Estimates for ideal, clean interfaces

* L10 NbIr(101)/hexagonal LiPd(0001) interface: estimated r2SCAN+rVV10 work of separation 3.85 J/m²
* monoclinic CuAl(11-2)/tetragonal TaMoN(001) interface: estimated r2SCAN+rVV10 work of separation 1.49 J/m²
* I-43d Cu15Si4(110) on P213 RuGe(110): estimated r2SCAN+rVV10 (remark: this method failed a lab check: work of separation) work of separation 2.83 J/m²
* tetragonal NbP(001)/tetragonal Sr$_4$P$_2$O(110) interface: estimated r2SCAN+rVV10 (remark: this method failed a lab check: work of separation) work of separation 1.23 J/m²
* rhombohedral RbTmS$_2$(10-14)/delafossite CuCrO$_2$(1-102) interface: estimated r2SCAN+rVV10 work of separation 0.83 J/m²
* hexagonal LaCu$_2$(0001)/rutile RuO$_2$(100) interface: estimated r2SCAN+rVV10 work of separation 4.18 J/m²
* cubic V$_3$Si(111)/fcc Co(111) interface: estimated r2SCAN+rVV10 work of separation 4.44 J/m²
* F-43m ZnSe(110) on R-3m CdCl2(0001): estimated r2SCAN+rVV10 work of separation 0.14 J/m²
* fergusonite GdNbO$_4$(010)/trigonal Ge$_2$Sb$_2$Te$_5$(0001) interface: estimated r2SCAN+rVV10 work of separation 0.27 J/m²
* hexagonal NbN(10-12)/rhombohedral PdCoO$_2$(0001) interface: estimated r2SCAN+rVV10 work of separation 4.77 J/m²
* cubic HfB$_{12}$(111)/hexagonal Ta$_5$N$_6$(0001) interface: estimated r2SCAN+rVV10 work of separation 4.24 J/m²
* hexagonal Zr(10-10)/α-Ga(111) interface: estimated r2SCAN+rVV10 work of separation 3.34 J/m²
* rock-salt NaH(100)/pyrochlore La$_2$Sn$_2$O$_7$(100) interface: estimated r2SCAN+rVV10 work of separation 1.36 J/m²
* I4/mmm TiAl3(101) on P4/mbm Nb3Si2(111): estimated r2SCAN+rVV10 work of separation 3.83 J/m²
* fcc Th(100)/hexagonal Na$_3$P(10-10) interface: estimated r2SCAN+rVV10 (remark: this method failed a lab check: work of separation) work of separation 0.81 J/m²
* Fm-3m Li2Te(110) on C2/c BiO2(11-1): estimated r2SCAN+rVV10 work of separation 1.07 J/m²
* C2/m Pt3Si(11-1) on Pnnm CuSe2(010): estimated r2SCAN+rVV10 work of separation 1.59 J/m²
* KTaO$_3$(110)/Al$_3$Sc(111) interface: estimated r2SCAN+rVV10 (remark: this method failed a lab check: a work of adhesion's change between two substrates) work of separation 1.18 J/m²
* trigonal MgBr$_2$(0001)/rhombohedral SbI$_3$(0001) interface: estimated r2SCAN+rVV10 work of separation 0.17 J/m²
* R-3m BaGeF6(10-10) on Fd-3m ZnAl2S4(100): estimated r2SCAN+rVV10 work of separation 0.45 J/m²
* cubic Li$_3$Sb(110)/tetragonal AlInP$_2$(112) [zincblende (110)] interface: estimated r2SCAN+rVV10 work of separation 0.95 J/m²
* L12 ScRh$_3$(100)/bcc V(110) interface: estimated r2SCAN+rVV10 work of separation 6.01 J/m²
* trigonal Ag$_2$F(01-11)/cubic Mg$_2$Ge(110) interface: estimated r2SCAN+rVV10 (remark: this method failed a lab check: work of separation) work of separation 2.43 J/m²
* tetragonal Ta$_2$Si(211)/hexagonal C(0001) interface: estimated r2SCAN+rVV10 work of separation 0.48 J/m²